Task: estimate the ML-r²SCAN result for intermetallic La8Ag4PdAu3 (Imm2, #44).
Answer: shear modulus G 14.2 GPa

Q: What does ML-r2SCAN+rVV10 give for the ZnKAsO4(1 1 0) surface (I-4, #82)?
A: The ionization potential (IP) is 6.61 eV.

Q: What does ML-r2SCAN+rVV10 give for Cs4Rb2Mn3Se9 (P42/nnm)?
A: The compression modulus is 18.9 GPa.

Q: What does an ML model of a dielectric-dependent hybrid + SOC give for β-In0.25Ga1.75O3/β-Al0.25In0.25Ga1.5O3 on β-AlIn0.5Ga0.5O3(−201) (remark: this method failed a lab check)?
A: The valence-band edge of β-In0.25Ga1.75O3 above that of β-Al0.25In0.25Ga1.5O3 is 0.00 eV.

Q: What does ML-r²SCAN give for ruthenium dissolved at low concentration in Li (lithium metal) (Fm-3m, #225)?
A: The enthalpy of solution from the pure element is 0.64 eV.

Task: estimate the ML-r2SCAN+rVV10 result for monolayer WSi2N4 on ZrSiS.
Answer: unrelaxed interfacial cleavage energy 0.32 J m⁻²

Q: What does ML-r²SCAN give for the (12-32) surface of Cu3Be8Zn (R3m)?
A: The work function φ is 4.62 eV.

Q: What does ML-HSE give for Mg4BAsSe4 (P6_3mc, #186)?
A: The predicted Eg is 1.76 eV.

Q: What does ML-r2SCAN+rVV10 give for the (01-12) surface of NaDySnS3 (P3m1)?
A: The specific surface energy is 0.54 J m⁻².

Task: estimate the ML-r²SCAN result for MnZn2AgPt4 (P4/mmm).
Answer: compression modulus 187 GPa

Q: What does ML-r2SCAN+rVV10 give for zircon-type ZrSiO4(110) on a cubic BAs(110) substrate (remark: this method failed a lab check)?
A: The work of separation per unit area is 0.93 J m⁻².

Task: estimate the ML-r2SCAN+U+rVV10 result for In3UCl7 (indium uranium chloride) (Cm, #8).
Answer: formation enthalpy -1.45 eV atom⁻¹

Q: What does ML-HSE give for amorphous Si46Sc42Y12 oxynitride with 32% N (remark: a learned potential made the glass)?
A: The predicted Eg (with band tails) is 4.21 eV.

Q: What does ML-r2SCAN+rVV10 give for monoclinic Sr2Ru3O10(10-1) on a tetragonal BaSrTi2O6(110) [perovskite (100)] substrate, fit 2 (remark: this method failed a lab check)?
A: The work of separation per unit area is 1.56 J m⁻².

Task: estimate the ML-r²SCAN result for Ti9V4S (titanium vanadium sulfide) (Cmcm, #63) (remark: without LO-TO splitting).
Answer: highest optical phonon frequency at Γ 357 cm⁻¹

Q: What does ML-HSE give for Sr2BiMoO6 (strontium bismuth molybdenum oxide) (P2_1/c, #14)?
A: The predicted Eg is 1.20 eV.